Surrogate-model predictions for known or invented materials (not simulated directly)

When trigonal Ba3PtAl3Be2 (space group P-3m1, #164) is calculated with ML-r2SCAN meta-GGA, the λ_dip (reflectance) is 469 nm.
We ran ML-r2SCAN meta-GGA on tetragonal CoPt2Be (space group P4/mmm, #123) and found that its λ_dip (reflectance) is 570 nm.
We ran ML-r2SCAN meta-GGA on orthorhombic Sc2MgSb (space group Amm2, #38) and found that its λ_dip (reflectance) is 555 nm.
When trigonal K2SrIn3B4SbN4 (space group P3m1, #156) is calculated with ML-r2SCAN meta-GGA, the λ_dip (reflectance) is 505 nm.
When tetragonal Ba3Mg4Zn7 (space group I4/mmm, #139) is calculated with ML-r2SCAN meta-GGA, the λ_dip (reflectance) is 496 nm.
When tetragonal La9Mg2In (space group P4/mmm, #123) is calculated with ML-r2SCAN meta-GGA, the λ_dip (reflectance) is 530 nm.
When monoclinic Ba2NiSnAs2Rh2Au2 (space group C2/c, #15) is calculated with ML-r2SCAN meta-GGA, the λ_dip (reflectance) is 477 nm.
We ran ML-r2SCAN meta-GGA on orthorhombic ScZr2Sn (space group Cmcm, #63) and found that its λ_dip (reflectance) is 475 nm.
We ran ML-r2SCAN meta-GGA on monoclinic Ti4Ru3Zn (space group C2/c, #15) and found that its λ_dip (reflectance) is 472 nm.
When cubic SbZn (space group Pm-3m, #221) is calculated with ML-r2SCAN meta-GGA, the λ_dip (reflectance) is 512 nm.
We ran ML-r2SCAN meta-GGA on BaHf8Cr2N9 (space group P4mm) and found that its λ_dip (reflectance) is 472 nm.
When trigonal SrLa2BiN (space group P-3m1, #164) is calculated with ML-r2SCAN+rVV10, the λ_dip (reflectance) is 618 nm.
When orthorhombic Co5Ni3Pd2Au10 (space group Pmmm, #47) is calculated with ML-r2SCAN meta-GGA, the λ_dip (reflectance) is 493 nm.
When Ti3Nb2GaMo2N7 (space group Cmcm) is calculated with ML-r2SCAN meta-GGA, the λ_dip (reflectance) is 455 nm.
When orthorhombic Li4Ru3Ge4 (space group Immm, #71) is calculated with ML-r2SCAN meta-GGA, the λ_dip (reflectance) is 471 nm.
We ran ML-r2SCAN meta-GGA on Y5Hf3N8 (space group R-3m) and found that its λ_dip (reflectance) is 521 nm.